# Learned estimates of DFT results for known or invented materials (not first-principles results)

ML-DFT (r2SCAN) gives LaFe4Si2 (P4/nmm, #129) a reflectivity for light of wavelength 450 nm of 49 %.
ML-DFT (r2SCAN) gives HfRePt5 (P4/mmm, #123) a reflectivity for light of wavelength 450 nm of 58 %.
ML-DFT (r2SCAN) predicts that La8Zr4Ru7Rh (R-3, #148) has a reflectivity for light of wavelength 450 nm of 55 %.
ML-DFT (r2SCAN) predicts that Sr2Rh5Si4 (P4/mnc, #128) has a reflectivity for light of wavelength 450 nm of 45 %.
ML-DFT (r2SCAN) predicts that Mg15ZrGaSbRh4 (P4/mmm, #123) has a reflectivity for light of wavelength 450 nm of 56 %.
ML-DFT (r2SCAN) gives Mn2GaB (Cmcm) a reflectivity for light of wavelength 450 nm of 49 %.
ML-DFT (r2SCAN) gives TmPa2O6 (Immm, #71) a reflectivity for light of wavelength 450 nm of 12 %.
ML-DFT (r2SCAN) predicts that Hf8Sc2Co11Pd (Fmm2, #42) has a reflectivity for light of wavelength 450 nm of 51 %.
ML-DFT (r2SCAN) predicts that Ba4AgSnTe2O7 (I4mm, #107) has a reflectivity for light of wavelength 450 nm of 14 %.
ML-DFT (r2SCAN) gives ScNi4As2 (P42/mnm, #136) a reflectivity for light of wavelength 450 nm of 44 %.
ML-DFT (r2SCAN) gives La3CTe2 (Fddd, #70) a reflectivity for light of wavelength 450 nm of 30 %.
ML-DFT (r2SCAN) gives TiNbCr8InAg (I4/mmm) a reflectivity for light of wavelength 450 nm of 54 %.